Learned estimates of DFT results for materials that may not exist (not calculations):

crystal, symmetry, case, functional, remark, trap level Et − Ev (+/0) [eV]
In₃LuSb₄, "I-42m, #121", Hf dopant on a Lu site (HfLu), ML-hybrid DFT (HSE06), further charges may be stable, 0.78
BiGaO₃, "Pnma, #62", O vacancy (VO), ML-r²SCAN with HSE06 band edges, further charges may be stable, 2.52
SrMg₂Bi₂, "P-3m1, #164", Sr self-interstitial (Srᵢ), ML-hybrid DFT (HSE06), further charges may be stable, 1.16
AgBiO2, P63/mmc, O vacancy, ML-hybrid DFT (HSE06), further charges may be stable, 1.21
MgZnSeS, R3m, Nd on Mg's site, ML-DD-RSH-CAM, further charges may be stable; 4f levels left out, 3.52
Cs₅Rb₁₀La₃Mo₁₂O₄₈, "C2/c, #15", La vacancy (VLa), ML-r²SCAN with HSE06 band edges, further charges may be stable, 1.42
ordered Cd₀.₂Zn₀.₈O, "I-4m2, #119", Li dopant on a Cd site (LiCd), ML-hybrid DFT (HSE06), further charges may be stable, 0.08
SrYO(BO₃), "P-62m, #189", Sr self-interstitial (Srᵢ), ML-r²SCAN with HSE06 band edges, further charges may be stable, 4.99
C₁₁H₉NO₄, "P2₁, #4", O vacancy (VO), ML-r²SCAN with HSE06 band edges, further charges may be stable, 0.58
BeCN₂, "I-42d, #122", Al dopant on a Be site (AlBe), ML-hybrid DFT (HSE06), further charges may be stable, 3.86
MgSnO₃, "R3c, #161", Zn interstitial (Znᵢ), ML-hybrid DFT (HSE06), further charges may be stable, 4.05
Na₂Nb₄O₁₁, "Cc, #9", Co dopant on a Nb site (CoNb), ML-hybrid DFT (HSE06), further charges may be stable, 0.81
SrSnO₃, "Pnma, #62", Au dopant on an O site (AuO), ML-hybrid DFT (HSE06), further charges may be stable, 2.53
KLi₄NbO₅, "P-1, #2", W dopant on a Nb site (WNb), ML-hybrid DFT (HSE06), further charges may be stable, 3.92
Cs₂CuNbTe₄, "C2, #5", Cu-on-Nb antisite (CuNb), ML-hybrid DFT (HSE06), further charges may be stable, 0.10
rocksaline MgMoN₂, -, Li dopant on a Mg site (LiMg), ML-hybrid DFT (HSE06), further charges may be stable, 0.01
MgOsSe₂S₂, "P6₃/mcm, #193", Co dopant on a Mg site (CoMg), ML-DD-RSH-CAM, further charges may be stable, 0.26
SrZn₂O₃, "Immm, #71", Co dopant on a Zn site (CoZn), ML-hybrid DFT (HSE06), further charges may be stable, 1.13
ZrS₃, "P2₁/m, #11", Cl dopant on a S site (ClS), ML-r²SCAN+rVV10 with HSE06 band edges, further charges may be stable, 1.89
BaAuSe2, C2/m, P on Au's site, ML-hybrid DFT (HSE06), further charges may be stable, 0.54
NaSi, "C2/c, #15", Al dopant on a Si site (AlSi), ML-DD-RSH-CAM, further charges may be stable, 0.32
Ba₃W₂O₉, "R-3c, #167", La dopant on a Ba site (LaBa), ML-r²SCAN with HSE06 band edges, further charges may be stable, 3.99
Ga₂AlP₃, "Cc, #9", Al self-interstitial (Alᵢ), ML-r²SCAN with HSE06 band edges, further charges may be stable, 2.22